{"compound": "BN", "space_group": "P63/mmc", "system": "O-on-N substitution (O_N)", "method": "ML-DFT-r2SCAN", "remark": "further charges may be stable", "(0/-1) CTL above the VBM [eV]": 5.10}
{"compound": "Mo2YSbO9", "space_group": "C2/c", "system": "Nb-on-Mo substitution (Nb_Mo)", "method": "ML-DD-RSH-CAM", "remark": "further charges may be stable", "(0/-1) CTL above the VBM [eV]": 2.22}
{"compound": "AlCuP2Se6", "space_group": "R3", "system": "As-on-Se substitution (As_Se)", "method": "ML-r²SCAN+rVV10 with HSE06 band edges", "remark": "further charges may be stable", "(0/-1) CTL above the VBM [eV]": 1.07}
{"compound": "BeAg2GeSe4", "space_group": "I-4", "system": "Cl-on-Se substitution (Cl_Se)", "method": "ML-r²SCAN+rVV10 with HSE06 band edges", "remark": "further charges may be stable", "(0/-1) CTL above the VBM [eV]": 1.16}